ML-r2SCAN meta-GGA gives MgO₃Zr (No. 14) an estimated energy band gap of 4.82 eV.